Calculated results with some random noise added

approximate r²SCAN run on corundum Al2O3, C_i migration, doubly negative finished: E_m (3D) = 2.36 eV
approximate HSE run on diamond cubic Si, Te–C defect pair (Te_Si–C_i) (remark: the host may rearrange around Te_Si–C_i(+1)) finished: E_b (Te_Si^+ + C_i^0 → (Te_Si–C_i)^+, energy released on pairing) = 1.21 eV
approximate r²SCAN run on monoclinic ZrO2, Va_Zr-mediated Hf_Zr diffusion, net charge -4 finished: migration barrier height along [0 0 1] = 2.44 eV
approximate HSE run on monoclinic HfO2 (P21/c), Ti–Li defect pair (Ti_Hf–Li_i) finished: E(0/-) - E_VBM = 4.88 eV
approximate HSE run on ordered Hf0.5Zr0.5O2 (Pc), Al–H defect pair (Al_Zr–H_i), chemically ordered alloy finished: E_CBM - E(+/0) = 4.82 eV
approximate HSE run on wurtzite AlN (P63mc), Ca–Ca defect pair (Ca_Al–Ca_Al) finished: E(-/2-) - E_VBM = 1.75 eV
approximate HSE run on wurtzite GaN, Sc–N defect pair (Sc_Ga–N_i) finished: E(+/0) - E_VBM = 0.99 eV